Compound	Symmetry	Theory	Result
GaNi3TaY22	P3m1	ML-r2SCAN	modulus of rigidity 24.4 GPa
K6Cl5F	C2/m	ML-r2SCAN+rVV10	electron effective mass 0.47 m₀
InSc3Se6	I4_1/amd	ML-r2SCAN	formation enthalpy -1.62 eV atom⁻¹
Ba6Mn5V8Te3O28	P-1	ML-r2SCAN+U	formation enthalpy -2.54 eV atom⁻¹